| crystal | symmetry | system | method | remark | result |
|---|---|---|---|---|---|
| Si3N4 | Fd-3m | B on Si's site | ML-r2SCAN with HSE06 band edges | further charges may be stable | ε(0/−) − E_v 0.76 eV |
| a-CoYHfGe (atomic ratio Co:Y:Hf:Ge = 56:23:16:5) | - | - | ML-DFT (r2SCAN) | a learned potential made the glass | mass density ρ_m 8.35 g/cc |
| YS2 | Pnma | - | an ML model of an optimally tuned hybrid with spin-orbit coupling | - | predicted bandgap energy 1.49 eV |
| SnIn2Te3 (0 1 1) surface | Immm | - | ML-DFT (r2SCAN) | - | WF 4.30 eV |